Surrogate-model predictions

Task: estimate the ML-predicted r2SCAN+rVV10 result for Pt(111) on B-ended HfB2(0001) (aluminium diboride structure) (remark: this method has passed no lab check, and failed one on pairs that react).
Answer: work of separation W_sep 4.52 J/m^2